Approximate values from a learned model for known or invented materials

[ML-HSE06] Ga2BaTeO6 (C2/c): electronic permittivity = 3.4
[ML-r2SCAN and HSE06] Ag4Ba2As6O21 (I-42d): electronic permittivity = 3.6
[ML-r2SCAN] strontium calcium manganese sulfide Sr3CaMn4S8 (P21/c): electronic permittivity = 5.3
[ML-HSE06] Ba8Sr7RuO32 (P1): electronic permittivity = 3.4